Estimates, from a fitted model

For each compound: ML-estimated band gap [eV]; ML-estimated bulk modulus [GPa]
Sn0.8Ge0.2S: 1.3 34.8
MgTi₄Co₂.₉Ni₀.₁O₁₂: 2.1 179
Ca₀.₂₅Cd₀.₇₅F₂: 7.2 94
Yb₂CuO₄: 2.4 141
CrSe₀.₀₅S₀.₉₅Br: 1.4 18.8
Ba₃B₁₂As₂O₂₄: 4.7 51
AlErSe₃: 2.4 42.7
SiSeTe: 1.8 15.6
Cs₁.₉Rb₀.₁ZrCl₆: 4.8 12.6
Pb₀.₉Ba₀.₁TiO₃: 3.6 78
CsAsCo: 0.70 22.4
Fe₁.₀₁Cr₀.₀₁O: 1.7 152
Na0.65K0.35AsSe2: 1.9 18.3
Cs₂SnI₅.₆₅Br₀.₃₅ (space group Fm3̄m, no. 225): 1.3 10.7
BaLa4Si4O15: 6.6 113
NaPr₀.₉Nd₀.₁TiO₄: 3.9 116
BaMg₂BN₃ (space group P6₃/mmc, no. 194): 3.0 81
Rb₂Si₀.₂₅Ge₀.₇₅Se₄: 2.1 15.0
NaSrPS₄ (space group Pnma, no. 62): 3.8 29.4
K₅Li₄Zn₄Sn₅NO₁₇: 3.3 73
Zn₀.₃Cd₀.₇S: 2.7 64
Tb(BiS₂)₃: 0.9 49.9
LiAsB₁₄: 2.5 157
Sr2Mn0.2Zn0.8O2Cu2Se2: 2.0 72